Surrogate-model predictions

{"formula": "La2SiO5(−101)–Os(0001) interface", "xc": "ML-estimated r²SCAN+rVV10", "remark": "this method failed a lab check: a work of adhesion's change between two substrates", "W_sep [J m⁻²]": 1.33}
{"formula": "Pd13Te3(111) grown on BaMg2P2(0001)", "xc": "ML-estimated r²SCAN+rVV10", "remark": "this method failed a lab check: work of separation", "W_sep [J m⁻²]": 2.45}
{"formula": "HoTe(100) grown on CsS(011)", "xc": "ML-estimated r²SCAN+rVV10", "remark": "this method failed a lab check: work of separation", "W_sep [J m⁻²]": 0.3}
{"formula": "TbZn(110) grown on SrGeTeO6(0001)", "xc": "ML-estimated r²SCAN+rVV10", "remark": "this method failed a lab check: work of separation", "W_sep [J m⁻²]": 2.05}
{"formula": "BaS(100) grown on Ba2PdF6(100)", "xc": "ML-estimated r²SCAN+rVV10", "W_sep [J m⁻²]": 0.92}
{"formula": "GaN(10−10)–TiAl(101) interface", "xc": "ML-estimated r²SCAN+rVV10", "remark": "this method failed its lab check", "W_sep [J m⁻²]": 2.9}
{"formula": "Ag(110) grown on MgGeN2(010)", "xc": "ML-estimated r²SCAN+rVV10", "remark": "this method failed a lab check: work of separation", "W_sep [J m⁻²]": 1.13}
{"formula": "NdMg2(100) grown on Cu2HgSiTe4(001)", "xc": "ML-estimated r²SCAN+rVV10", "remark": "this method failed a lab check: work of separation", "W_sep [J m⁻²]": 2.09}
{"formula": "hexagonal YSi2(11-20) grown on Ac2O3(0001)", "xc": "ML-estimated r²SCAN+rVV10", "remark": "this method failed a lab check: work of separation", "W_sep [J m⁻²]": 1.48}
{"formula": "InTe(110) grown on CoSi2(110)", "xc": "ML-estimated r²SCAN+rVV10", "W_sep [J m⁻²]": 1.42}
{"formula": "PdGe(011) grown on CoAl(111)", "xc": "ML-estimated r²SCAN+rVV10", "W_sep [J m⁻²]": 3.79}
{"formula": "ThTe(111) grown on rhombohedral Al2O3(0001)", "xc": "ML-estimated r²SCAN+rVV10", "remark": "this method failed a lab check: work of separation", "W_sep [J m⁻²]": 1.93}
{"formula": "Mg(0001) grown on OsAs2(010)", "xc": "ML-estimated r²SCAN+rVV10", "remark": "this method failed a lab check: work of separation", "W_sep [J m⁻²]": 2.05}
{"formula": "Ta2N(10-10) grown on Cr3C2(001)", "xc": "ML-estimated r²SCAN+rVV10", "W_sep [J m⁻²]": 4.56}
{"formula": "BeS(110) grown on Cu3TaTe4(110)", "xc": "ML-estimated r²SCAN+rVV10", "W_sep [J m⁻²]": 0.48}
{"formula": "BaZnO2(0001) grown on hexagonal MoTe2(0001)", "xc": "ML-estimated r²SCAN+rVV10", "W_sep [J m⁻²]": 0.29}